# Learned estimates of DFT results for known or invented materials (not calculations)

[ML-r2SCAN+rVV10] interface between iridium (111) and hafnium carbide (001) (remark: this method failed a lab check): W_sep = 3.53 J m⁻²
[ML-r2SCAN+rVV10] interface between scandium (0001) and polar orthorhombic hafnia-type zirconia (110) (remark: this method failed a lab check): W_sep = 2.51 J m⁻²
[ML-r2SCAN+rVV10] interface between zirconium (0001) and rock salt-type tantalum nitride (110) (remark: this method failed a lab check): W_sep = 4.44 J m⁻²
[ML-r2SCAN+rVV10] Ir(001) on Mo2C(101) (ζ-Fe2N structure) (remark: this method failed a lab check): W_sep = 5.03 J m⁻²
[ML-r2SCAN+rVV10] interface between CuPd (110) and B-terminated aluminum diboride (0001) (remark: this method failed a lab check): W_sep = 3.64 J m⁻²
[ML-r2SCAN+rVV10] Ta(110) on Bi2O3(−101) (bismite structure) (remark: this method failed a lab check): W_sep = 3.48 J m⁻²
[ML-r2SCAN+rVV10] interface between platinum (001) and Ta-terminated ditantalum nitride (10−11) (remark: this method failed a lab check): W_sep = 5.95 J m⁻²
[ML-r2SCAN+rVV10] interface between palladium (111) and baddeleyite-type hafnium oxide (−111) (remark: this method failed a lab check): W_sep = 1.32 J m⁻²
[ML-r2SCAN+rVV10] interface between platinum (111) and Ca-terminated calcium titanate (010) (remark: this method failed a lab check): W_sep = 1.17 J m⁻²
[ML-r2SCAN+rVV10] Y(0001) on TiN(001) (rock salt structure) (remark: this method failed a lab check): W_sep = 2.30 J m⁻²
[ML-r2SCAN+rVV10] Ag(111) on NbB(111) (CrB structure) (remark: this method failed a lab check): W_sep = 2.50 J m⁻²
[ML-r2SCAN+rVV10] interface between osmium (0001) and vanadium monoboride (101) (remark: this method failed a lab check): W_sep = 5.16 J m⁻²